Machine-learning estimates, not calculations

| Compound | Symmetry | System | Method | Result |
|---|---|---|---|---|
| CdTe | - | interstitially diffusing Hf, q = +4, zinc-blende | estimated r2SCAN | activation energy for migration 1.59 eV |
| ZrO2 | P21/c | migration of interstitial Ta, monoclinic, charge 0 | estimated r2SCAN | migration barrier 2.5 eV |
| AlN | P63mc | interstitial I diffusion, wurtzite, charge -1 | estimated HSE06 | migration barrier 1.33 eV |
| BeO | P63mc | W_int in the +3 charge state, wurtzite | ML-r2SCAN | rate-limiting migration barrier 2.26 eV |
| wurtzite ZnO | - | diffusing Si interstitials, q = 0 | ML-predicted HSE06 | long-range migration barrier 0.99 eV |
| Sc2O3 | - | substitutional Fe on the Sc sublattice diffusing with a Sc vacancy [-2], bixbyite | estimated HSE06 | activation energy for migration 2.44 eV |
| WC-type TaN | - | Cr substituting N and migrating via a N vacancy | ML-predicted r2SCAN | migration barrier 4.82 eV |
| GaSb | - | Ru interstitial [+4], zinc-blende | surrogate r2SCAN | kinetic barrier to long-range diffusion 1.42 eV |
| zinc blende AsGa | #216 | interstitial vanadium diffusion, charge state +3 | ML-predicted HSE06 | migration barrier 1.37 eV |
| BAs | - | mobile interstitial Au in the -1 charge state, zinc-blende | ML-predicted HSE06 | energy barrier for diffusion (excluding formation) 1.21 eV |
| La2O3 | - | Cd in interstitial configuration [0], hexagonal | ML-predicted r2SCAN | migration barrier 0.78 eV |
| Al2O3 | - | vacancy-mediated I_O (V_O partner) with charge -1, θ-phase | ML-estimated HSE06 | migration barrier 4.74 eV |
| rutile TiO2 | - | mobile interstitial Ga carrying total charge +1 | surrogate HSE06 | migration enthalpy 0.92 eV |
| GeO2 | P42/mnm | migration of interstitial barium, rutile, charge +2 | ML-predicted HSE06 | migration energy 1.65 eV |
| MoS2 | - | Ta atom at an interstitial site [+3], bulk 2H | ML-estimated HSE06 | migration energy 1.62 eV |
| Ga2O3 | C2/m | Cr atom at an interstitial site with charge +1, β-phase | surrogate r2SCAN | migration energy 0.3 eV |
| AlAs | F-43m | +2 state of diffusing Sn interstitials, zinc-blende | surrogate r2SCAN | energy barrier for diffusion (excluding formation) 1.36 eV |
| 4H-SiC | - | In substituting C and migrating via a C vacancy in the 0 charge state | ML-HSE06 | rate-limiting migration barrier 5.81 eV |
| SnO2 | P42/mnm | As migration by the interstitial mechanism, rutile, charge -1 | ML-predicted HSE06 | activation energy for migration 0.9 eV |
| Y3Al5O12 | - | interstitial Pd atom with charge 0, garnet | ML-estimated r2SCAN | diffusion barrier 0.54 eV |
| HfO2 | Pca21 | Y in interstitial configuration, q = +3, polar orthorhombic | ML-predicted r2SCAN | migration barrier 2.42 eV |
| SiO2 | - | P interstitial in charge state 0, α-quartz | estimated HSE06 | long-range migration barrier 1.08 eV |
| SrTiO3 | I4/mcm | Al(i) in the +3 charge state, tetragonal | estimated r2SCAN | hopping barrier for long-range diffusion 0.82 eV |
| ZnSe | F-43m | interstitial C atom [-1], zinc-blende | ML-HSE06 | migration barrier 0.96 eV |